| formula | space group | system | method | result |
|---|---|---|---|---|
| selenium(II) chloride (SeCl2) | Pm | - | ML-r²SCAN+rVV10 | binding energy per atom relative to free atoms (SOC included) 2.16 eV/atom |
| Mg4Ti2CuP2O14 | Cmmm | - | ML-r²SCAN shifted to the HSE06 gap | absorption coefficient at 589 nm from direct transitions 0.0 per μm |
| KSrGdWO6 | F-43m | - | ML-r2SCAN | magnon energy bandwidth 0.25 meV |
| MnIn4 | Im-3m | - | ML-r2SCAN | ε_2 at 0.75 eV excluding the intraband (Drude) term 24.5 |
| Si3As2S3 | P42/mnm | - | ML-r²SCAN + SOC | r2SCAN-calculated gap including spin-orbit effects 1.46 eV |
| Li9AcWS3N4 | P21/m | at 300 K | ML-r2SCAN | phonon thermal conductivity κ_ph in grains of size 100 nm 1.59 W/(m K) |
| CaMgCuSiN3 | Cc | - | ML-r2SCAN | estimated V(∂E_g^dir/∂V) -1.38 eV |
| K2Ag5In4 | Fmmm | - | ML-r2SCAN | optical dielectric constant (real part, 633 nm) -9.1 |
| SrCa4S3 | P4/mmm | - | ML-r2SCAN | average interband dielectric loss factor ε″ over the 800–2500 nm band 8.6 |
| SrUO4 | P21/c | - | ML-r2SCAN | average phonon frequency 298 1/cm |
| ordered Sr0.5Ca0.5CoF4 | P-1 | - | ML-r²SCAN+U | energy separation to the next valence band of the same spin 0.012 eV |
| LiFr2Mg2F7 | I4/mmm | - | ML-r2SCAN | electron effective mass in the ab plane 0.46 m₀ |